W4RhPdAg6Zn3Sn2B (P4mm) by ML-DFT (r2SCAN) => formation energy 0.0 eV atom⁻¹
Cu2Mg3(PO4)3 (C2/c) by ML-DFT (r2SCAN) (remark: without LO-TO splitting) => ω_max(Γ) 1133 cm^-1